Output of a DFT surrogate for real and hypothetical materials.

Ga2NbSrSe (space group I4/mmm) / ML-r2SCAN meta-GGA / volume-specific absorption cross-section σ_abs/V of a small sphere in H₂O (400–700 nm) 15.5 μm²/μm³
CrMn2Zr15Si9 (space group P-31m) / ML-r2SCAN meta-GGA / volume-specific absorption cross-section σ_abs/V of a small sphere in H₂O (400–700 nm) 14.2 μm²/μm³
Ga2Ca3 (space group I4/mcm) / ML-r2SCAN meta-GGA / volume-specific absorption cross-section σ_abs/V of a small sphere in H₂O (400–700 nm) 34.7 μm²/μm³
Pt8Ni12Ga5Zn3Sr6 (space group Ibam) / ML-r2SCAN meta-GGA / volume-specific absorption cross-section σ_abs/V of a small sphere in H₂O (400–700 nm) 20.1 μm²/μm³
PtMg2Si2 (space group C2/m) / ML-r2SCAN meta-GGA / volume-specific absorption cross-section σ_abs/V of a small sphere in H₂O (400–700 nm) 12.5 μm²/μm³
Ru2Pd3NiGa10Y2 (space group P4/mmm) / ML-r2SCAN meta-GGA / volume-specific absorption cross-section σ_abs/V of a small sphere in H₂O (400–700 nm) 16.0 μm²/μm³
La4SiZn12 (space group Im-3m) / ML-r2SCAN meta-GGA / volume-specific absorption cross-section σ_abs/V of a small sphere in H₂O (400–700 nm) 16.0 μm²/μm³
Al5Au4Ag2 (space group C2/m) / ML-r2SCAN meta-GGA / volume-specific absorption cross-section σ_abs/V of a small sphere in H₂O (400–700 nm) 11.9 μm²/μm³
CuZn6La5 (space group Immm) / ML-r2SCAN meta-GGA / volume-specific absorption cross-section σ_abs/V of a small sphere in H₂O (400–700 nm) 18.9 μm²/μm³
Au2Ag3Y4 (space group C2/m) / ML-r2SCAN meta-GGA / volume-specific absorption cross-section σ_abs/V of a small sphere in H₂O (400–700 nm) 26.6 μm²/μm³
Ga2NiLa5 (space group Pbam) / ML-r2SCAN meta-GGA / volume-specific absorption cross-section σ_abs/V of a small sphere in H₂O (400–700 nm) 18.5 μm²/μm³
BiInMg6 (space group P4/mmm) / ML-r2SCAN meta-GGA / volume-specific absorption cross-section σ_abs/V of a small sphere in H₂O (400–700 nm) 9.3 μm²/μm³
SnCaPt2 (space group Cm) / ML-r2SCAN meta-GGA / volume-specific absorption cross-section σ_abs/V of a small sphere in H₂O (400–700 nm) 20.0 μm²/μm³
Zn2In2Sm (space group I4/mmm) / ML-r2SCAN meta-GGA / volume-specific absorption cross-section σ_abs/V of a small sphere in H₂O (400–700 nm) 10.8 μm²/μm³
Ho4PtGa3 (space group P4/mmm) / ML-r2SCAN meta-GGA / volume-specific absorption cross-section σ_abs/V of a small sphere in H₂O (400–700 nm) 15.0 μm²/μm³
IrCoSe6 (space group P-1) / ML-r2SCAN meta-GGA / volume-specific absorption cross-section σ_abs/V of a small sphere in H₂O (400–700 nm) 9.6 μm²/μm³
Rh2Ni5Co4Ba5 (space group Pbam) / ML-r2SCAN meta-GGA / volume-specific absorption cross-section σ_abs/V of a small sphere in H₂O (400–700 nm) 17.0 μm²/μm³
Ca5IrAg4 (space group P4/mmm) / ML-r2SCAN meta-GGA / volume-specific absorption cross-section σ_abs/V of a small sphere in H₂O (400–700 nm) 41.1 μm²/μm³
Sn2Ag3Mg2 (space group R3m) / ML-r2SCAN meta-GGA / volume-specific absorption cross-section σ_abs/V of a small sphere in H₂O (400–700 nm) 11.7 μm²/μm³
Rh2Sm3 (space group R-3) / ML-r2SCAN meta-GGA / volume-specific absorption cross-section σ_abs/V of a small sphere in H₂O (400–700 nm) 13.4 μm²/μm³
Cu6Y2Si (space group Fm-3m) / ML-r2SCAN meta-GGA / volume-specific absorption cross-section σ_abs/V of a small sphere in H₂O (400–700 nm) 23.7 μm²/μm³
Al5CuV2 (space group P4/mmm) / ML-r2SCAN meta-GGA / volume-specific absorption cross-section σ_abs/V of a small sphere in H₂O (400–700 nm) 11.5 μm²/μm³
In4Mg4Y3La7 (space group I-42m) / ML-r2SCAN meta-GGA / volume-specific absorption cross-section σ_abs/V of a small sphere in H₂O (400–700 nm) 20.2 μm²/μm³
Zn6CuRh2 (space group C2/m) / ML-r2SCAN meta-GGA / volume-specific absorption cross-section σ_abs/V of a small sphere in H₂O (400–700 nm) 19.1 μm²/μm³
NiLuSiN (space group P4/nmm) / ML-r2SCAN meta-GGA / volume-specific absorption cross-section σ_abs/V of a small sphere in H₂O (400–700 nm) 16.3 μm²/μm³
Al3AuY2 (space group P3m1) / ML-r2SCAN meta-GGA / volume-specific absorption cross-section σ_abs/V of a small sphere in H₂O (400–700 nm) 15.8 μm²/μm³
PdInTeO6 (space group P42nm) / ML-r2SCAN meta-GGA / volume-specific absorption cross-section σ_abs/V of a small sphere in H₂O (400–700 nm) 10.7 μm²/μm³
Bi3SrF9 (space group P6/mmm) / ML-r2SCAN meta-GGA / volume-specific absorption cross-section σ_abs/V of a small sphere in H₂O (400–700 nm) 5.80 μm²/μm³
Sc4NbTcAg6Mo2 (space group Fm-3m) / ML-r2SCAN meta-GGA / volume-specific absorption cross-section σ_abs/V of a small sphere in H₂O (400–700 nm) 15.5 μm²/μm³
Sn4Zn4Fe3 (space group P-4m2) / ML-r2SCAN meta-GGA / volume-specific absorption cross-section σ_abs/V of a small sphere in H₂O (400–700 nm) 10.4 μm²/μm³
OsRe4C4S3 (space group P6_3/mmc) / ML-r2SCAN meta-GGA / volume-specific absorption cross-section σ_abs/V of a small sphere in H₂O (400–700 nm) 6.64 μm²/μm³
SnIr8Sb2 (space group Immm) / ML-r2SCAN meta-GGA / volume-specific absorption cross-section σ_abs/V of a small sphere in H₂O (400–700 nm) 9.9 μm²/μm³